Estimates for ideal, clean interfaces

- Zr(0001) on ZrSi2(001) (C49 structure): surrogate r²SCAN+rVV10 (remark: this method has passed no lab check, and failed one on pairs that react) ideal work of separation (W$_{sep}$) 3.91 J m⁻²
- Y$_{5}$Ge$_{3}$(10$\bar{1}$0) (P6$_{3}$/mcm)/SrMg$_{2}$Sb$_{2}$(0001) (P$\bar{3}$m1): surrogate r²SCAN+rVV10 (remark: this method failed a lab check: work of separation) separation work 1.6 J m⁻²
- I4/mmm NbGa3(001) on Pm-3m NdCd(110): surrogate r²SCAN+rVV10 separation work 2.36 J m⁻²
- V$_{3}$B$_{4}$(001) (Immm)/CdS(10$\bar{1}$0) (P6$_{3}$mc): surrogate r²SCAN+rVV10 (remark: this method failed a lab check: work of separation) separation work 1.91 J m⁻²